Read every value below as a machine-learned estimate of what the stated method would give, not as a calculation or measurement. Some random noise has been added.

Applied to H on Ge's site next to interstitial Zn in zinc-blende SiGe (F-43m, an ordered alloy), surrogate HSE06 gives the binding energy for neutral defects (> 0 is attractive) as 3.88 eV.
For the binding energy of the added interstitial of the defect in germanium (Ge) made by adding the palladium interstitial to a dopant-vacancy complex of composition Mg2V (remark: all defects neutral), surrogate HSE06 yields 2.1 eV.
We report the surrogate HSE06 pair binding energy (neutral pair from neutral constituents, positive if bound) for Hf on Si's site next to interstitial Cr in zinc-blende SiGe (F-43m, an ordered alloy) as 1.2 eV.
With exchange and correlation described by surrogate HSE06, the binding energy (positive if they attract) (between neutral defects) for the zinc–aluminum complex (Zn_i–Al_i) in elemental silicon (Si) is about 0.9 eV.
Result for interstitial Nb neighboring Pd at the Si position in zinc-blende SiGe (an ordered alloy), surrogate HSE06 level, binding energy (positive if they attract) (between neutral defects): about 2.1 eV.
